# Properties predicted by machine learning

Q: What does ML-HSE06+SOC give for In$_{0.125}$Al$_{0.8125}$Ga$_{0.0625}$Sb/Zn$_{0.25}$Cd$_{0.75}$S$_{0.8125}$Se$_{0.1875}$, (110) orientation, at the in-plane lattice constant of GaAs (remark: this method failed a lab check)?
A: The ΔE$_{v}$ (In$_{0.125}$Al$_{0.8125}$Ga$_{0.0625}$Sb relative to Zn$_{0.25}$Cd$_{0.75}$S$_{0.8125}$Se$_{0.1875}$) is 2.07 eV.

Q: What does ML-HSE06+SOC give for HgZnSe (Hg content 31.25%)/In$_{0.625}$Al$_{0.375}$As$_{0.4375}$P$_{0.5625}$, (001) orientation, at the in-plane lattice constant of InP (remark: this method failed a lab check)?
A: The ΔE$_{v}$ (Hg$_{0.3125}$Zn$_{0.6875}$Se relative to In$_{0.625}$Al$_{0.375}$As$_{0.4375}$P$_{0.5625}$) is -0.16 eV.

Task: estimate the ML-HSE06+SOC result for InPSb (Sb content 37.5%)/InAsSb (Sb content 12.5%), (001) orientation, at the in-plane lattice constant of InAs (remark: this method failed a lab check).
Answer: ΔE$_{v}$ (InP$_{0.625}$Sb$_{0.375}$ relative to InAs$_{0.875}$Sb$_{0.125}$) 0.05 eV

Task: estimate the ML-HSE06+SOC result for InAsSb (Sb content 25%)/InAlP (In content 25%), (001) orientation, at the in-plane lattice constant of InAs (remark: this method failed a lab check).
Answer: ΔE$_{v}$ (InAs$_{0.75}$Sb$_{0.25}$ relative to In$_{0.25}$Al$_{0.75}$P) 0.63 eV